- amorphous Se48Hf31Al21 oxide: ML-r2SCAN+rVV10 (remark: a learned potential made the glass) formation energy E_f -2.3 eV/atom
- interface of InAsP (P content 12.5%) with aluminum antimonide on GaSb(001): ML-HSE06 with spin–orbit coupling (remark: this method failed a lab check) CBO (AlSb − InAs₀.₈₇₅P₀.₁₂₅) 1.4 eV
- Y5GaNi3Au (P4/nmm), (001) surface: ML-LDA surface energy γ 1.2 J m-2
- amorphous Ge₀.₃₂Zn₀.₃Ga₀.₃W₀.₀₈Ox: ML-r2SCAN+rVV10 (remark: a learned potential made the glass) material density 5.1 g/cm3
- SrAuF₅ (P1̄): ML-r2SCAN (remark: without LO-TO splitting) maximum zone-center phonon frequency (no LO-TO splitting) 591 cm^-1
- amorphous silicon yttrium calcium oxynitride (Si₀.₈₁Y₀.₁₄Ca₀.₀₅O₀.₃₁₂N₁.₀₄₅): ML-r2SCAN with HSE06's shift (remark: a learned potential made the glass; this method failed a lab check) estimated E_Tauc 4.4 eV
- NaMn₃O₈ (C2/m): ML-r2SCAN+U me* 4 m₀
- Lu₂Pd₃S₆ (321) (Im3̄m), from the bulk band edges: ML-HSE06 ionisation energy 6.3 eV